Estimates, from a fitted model

# ML-estimated elastic modulus [GPa]; ML-estimated linear expansion coefficient [ppm/K]; ML-estimated polycrystalline bulk modulus [GPa]
Sr2Al0.2Ga0.8SbO6 = 219, 10, 170
Ca0.01Ti0.99 = 119, 8, 100
RhGaO3 = 243, 7.4, 230
HoIn2IO4 = 97, 12, 90
Ba0.42Co4Sb9.82Sn2.18 = 127, 13, 90
WTiHfC3 = 480, 7.1, 280
Ti0.7Mo0.3C = 492, 7.7, 270
Zr0.98Hf0.02B2 = 519, 6.2, 240
Ba0.42Ni4Sn2.14Sb9.86 = 106, 13, 79
HfO5 = 80, 14, 57
PH7.96Li0.04IN4 = 19.4, 26, 15
YbNbCrHfC4 = 346, 8, 220
K3ZrC6B0.78N5.22 (P21/c, monoclinic) = 27.1, 22, 25
CrMg3N4 = 157, 8, 120
Ti0.94In0.06 = 122, 10, 110
Ni0.27V0.73 = 232, 9, 200
Ti6PdSiGa4 = 191, 12, 140
Gd0.78Y0.22Ni3 = 151, 11, 130
O0.02Ta2.4Ti5.6 = 73, 7.9, 120
Y0.12Tm1.88O3 = 182, 8, 150
Ta0.62Ti7.38O0.02 = 108, 9, 110
GaSiMo = 292, 9, 170
K2Ni2.25Cr0.75P3 = 62, 22, 42
Mo3N4 = 391, 6.5, 310